# Surrogate-model predictions

At the ML-r2SCAN, from the Fermi surface level, Sr4CaSi3 (I4/mcm, tetragonal) shows an average plasma frequency ω_p of 0.55 eV. According to ML-r²SCAN, the HfO2/crystalline TaTiN2 interface, interfacial oxygen 2 nm⁻² (remark: a learned potential made the glass; this method failed a lab check) has an effective work function of 4.17 eV. According to ML-HSE06+SOC, the interface of InxGa1−xAs (x = 0.875) with AlxGa1−xAs (x = 0.625), pseudomorphic on InP(001) (remark: this method failed a lab check) has a valence band offset ΔE_v (positive if lower in Al0.625Ga0.375As) of 0.28 eV. At the ML-r2SCAN+rVV10 level, Th3Sb3PS12 (P-31m) shows an effective mass of holes of 1.41 mₑ. According to ML-HSE06+SOC, Ge/Al0.25Ga0.75As on Al0.25Ga0.75P(110) (remark: this method failed a lab check) has a valence band offset ΔE_v (positive if lower in Al0.25Ga0.75As) of 0.80 eV. At the ML-r²SCAN level, Ge6BP4 (Cmmm, orthorhombic) shows a modulus of rigidity of 37.6 GPa. At the ML-r2SCAN+rVV10 with HSE06 band edges level, P4/mmm MnGa(110) on P3221 SiO2(10-10) (remark: this method failed a lab check) shows an n-SBH of 3.62 eV. According to ML-r2SCAN+rVV10, one copper and one sulfur atom with their lattice sites swapped in Cu4MnS5 (I-4, tetragonal) (charge: 0) has a swap energy ΔE_swap for two nearby atoms of 2.15 eV.